Machine-learning estimates, not calculations

Task: estimate the ML-estimated r²SCAN+rVV10 result for trigonal B2O3 (01-11) with a cubic Ca (100) overlayer (remark: this method failed a lab check: work of separation).
Answer: interfacial work of separation 1 J/m^2

Q: What does ML-estimated r²SCAN+rVV10 give for cubic AlSb (110) with a rhombohedral HgIn (10-14) overlayer (remark: this method failed a lab check: work of separation)?
A: The interfacial work of separation is 0.9 J/m^2.

Task: estimate the ML-estimated r²SCAN+rVV10 result for Ce (111) on TaSi2 (11−21) (remark: this method has passed no lab check, and failed one on pairs that react).
Answer: interfacial work of separation 3.1 J/m^2

Q: What does ML-estimated r²SCAN+rVV10 give for Zr (0001) on LiF (110) (remark: this method failed a lab check: a work of adhesion's change between two substrates)?
A: The interfacial work of separation is 0.8 J/m^2.